Machine-learning estimates, not calculations

| crystal | method | remark | work per unit area to separate the interface into two free surfaces [J/m²] |
|---|---|---|---|
| FeCo(110)/CuBS2(101) stack | ML-predicted r²SCAN+rVV10 | this method failed a lab check: work of separation | 2.1 |
| YCo5(10-10)/Zr2InN(0001) stack | ML-predicted r²SCAN+rVV10 | - | 4.7 |
| P42/nmc HfO2(001) on Cmc21 BaZnF4(010) | ML-predicted r²SCAN+rVV10 | - | 0.9 |
| hexagonal YSi2(11-20)/Os(0001) stack | ML-predicted r²SCAN+rVV10 | - | 3.5 |
| Rb2S3(010)/TmOI(001) stack | ML-predicted r²SCAN+rVV10 | - | 0.3 |
| HoRh(111)/AlTi4N3(0001) stack | ML-predicted r²SCAN+rVV10 | - | 4 |
| AlB2(0001)/KSmS2(0001) stack | ML-predicted r²SCAN+rVV10 | this method failed a lab check: work of separation | 0.3 |
| Pm-3n V3Ge(100) on C2/m Nb2Se(001) | ML-predicted r²SCAN+rVV10 | - | 2.2 |